Task: estimate the ML-HSE06 + SOC result for Zn0.75Mg0.25Se/In0.4375Al0.5625As on GaAs(001).
Answer: estimated Eg(In₀.₄₃₇₅Al₀.₅₆₂₅As) 1.6 eV

Q: What does ML-HSE06 + SOC give for the Ge/In₀.₁₂₅Al₀.₆₈₇₅Ga₀.₁₈₇₅As₀.₁₂₅P₀.₈₇₅ interface (substrate: MgS₀.₉₃₇₅Te₀.₀₆₂₅(110))?
A: The estimated Eg(In₀.₁₂₅Al₀.₆₈₇₅Ga₀.₁₈₇₅As₀.₁₂₅P₀.₈₇₅) is 2.0 eV.